MgPd$_3$In$_5$ in C2/c | ML-DFT-r2SCAN | plasma frequency 5.90 eV